The numbers that follow are not calculations or measurements: all are machine-learned estimates of what the specified method would give. Some random noise has been added.

The surrogate r2SCAN value of the segregation energy for interstitial zinc at the boundary between Ge(001) and a film of a-Lu2O3 (remark: an idealized interface; a learned potential made the glass) is -2.0 eV.
For a gold–zinc defect pair (Au_Si–Znᵢ) in zinc-blende SiGe (F4̄3m, No. 216, compositionally ordered alloy), surrogate HSE06 gives the complex binding energy (neutral pair from neutral constituents, energy cost of separating the pair) as 1.6 eV.
The surrogate r2SCAN functional places the segregation energy (energy change on moving the dopant from inside the semiconductor to its most stable interface site) for carbon at a site normally held by Si at the interface of Si(111) with an overlayer of ScZn12 (remark: an idealized interface) at -0.8 eV.
Result for an extra niobium atom between lattice sites trapped by a vacancy whose nearest neighbours include one N in α-Ge, surrogate HSE06 level, trapping energy (energy released when the neutral cluster binds one more neutral interstitial): about 4.4 eV.
The binding energy (positive if they attract) (between neutral defects) obtained with surrogate HSE06 for the C–Mn complex (C_i–Mn_i) in GaN (gallium nitride) is 3.9 eV.
For the binding energy (positive if they attract) (between neutral defects) of the hafnium-antimony pair (HfAl–SbAl) in wurtzite aluminum nitride (P63mc, #186), surrogate HSE06 yields 0.63 eV.
For W(110) on Pd2Si(10-11) with nitrogen at 9.4 atoms per nm² trapped beneath the film (remark: not checked against measurements), the work of separation expected from surrogate r2SCAN is 1.44 J m-2.
With the surrogate HSE06 functional, the Eb for neutral defects (positive means attraction) for Re on Al's site next to Si on O's site in theta-Al2O3 (C2/m) works out to 1.59 eV.
The surrogate HSE06 prediction for the binding energy (positive if they attract) (between neutral defects) of the Se–Zr complex (SeGe–ZrGe) in zinc-blende SiGe (ordered alloy phase) is 1.2 eV.
Surrogate r2SCAN | the Na (bcc)/Si(001) heterointerface hosting a single tin atom replacing Si (remark: an idealized interface) | bulk-to-interface transfer energy (dopant energy at the best interface site minus that in the semiconductor) | -1.2 eV
The table lists the surrogate r2SCAN segregation energy for the nickel interstitial at the junction of Mo8P5 and Si(111) (remark: an idealized interface) as -1.56 eV.
In the case of an interface between Ru and Si(111) containing tantalum at an interstitial site (remark: an idealized interface), the interfacial segregation energy from surrogate r2SCAN is -2.90 eV.
The short answer is that the surrogate HSE06 binding energy Eb (neutral pair from neutral constituents, positive if bound) for a pair made of a vacant Al site and N incorporated on the As sublattice in zinc blende AlAs (F-43m) is 0.61 eV.
